Predictions of a model fitted to DFT for materials that may not exist (not calculations):

* Ga2HfO5 in C2/c: ML-r²SCAN ion-clamped dielectric constant 4.06
* NiCuGa in P63/mmc: ML-HSE06 predicted electronic band gap 0.00 eV
* SrZr6Al6Cu2Au in P4/nmm: ML-r²SCAN bulk elastic modulus 93 GPa
* FeMg2VO6 in Pnma: ML-r²SCAN ion-clamped dielectric constant 4.71
* CuIn2P in R3m, (0001) slab: an ML model of the study of adsorption in HSE06+D4 (starting from r2SCAN's structures) H adsorption energy (HSE06+D4) 0.14 eV
* ScNp6Br12 in R-3, (3-1-21) surface: ML-r2SCAN+rVV10 work function 3.29 eV
* KLi3PbSe4 in P-1: ML-HSE06 ion-clamped dielectric constant 4.95
* CrNi5Bi in P4/mmm: ML-r²SCAN predicted electronic band gap 0.00 eV